Note: every value here is a machine-learned estimate of the named method's result; none was calculated or measured. Some random noise has been added.

Modelling the As2Se2V cluster in Si (remark: all defects neutral) with surrogate HSE06 hybrid DFT, one finds that the total cluster binding energy is 9.1 eV.
At the surrogate HSE06 hybrid DFT level, the Eb (positive if bound) for neutral pair from neutral constituents for the Cu–Fe complex (Cu_Ge–Fe_i) in Ge is about 1.6 eV.
For a vacancy of O next to Se on O's site in monoclinic ZrO2 (P21/c), the pairing energy (neutral pair from neutral constituents, > 0 is attractive) at the surrogate HSE06 hybrid DFT level of theory is about 0.89 eV.
Surrogate r2SCAN meta-GGA work of separation (relaxed, with the impurity staying on whichever surface gives the lower energy) for an interface holding 1.2e15 atoms/cm² of phosphorus between Ta(110) and BeO(11$\bar{2}$0) (remark: not checked against measurements): 0.0 J/m².
Method: surrogate HSE06 hybrid DFT; property: binding energy (positive if they attract) (between neutral defects); structure: a pair made of an oxygen substitutional on sulfur and a fluorine substitutional on sulfur in cubic ZnS; value: 0.70 eV.
The surrogate r2SCAN meta-GGA number for the interfacial segregation energy (energy at the preferred interface site, taking the semiconductor interior as zero) of tin occupying one Si site at the interface of V$_{3}$Ge on Si(100) (remark: an idealized interface) is about 0.14 eV.
The surrogate HSE06 hybrid DFT functional places the pairing energy for neutral defects (isolated defects minus complex) for the Au-H pair (Au_Ge–H_Ge) in zinc-blende Si0.5Ge0.5 (an ordered alloy) at about 0.9 eV.
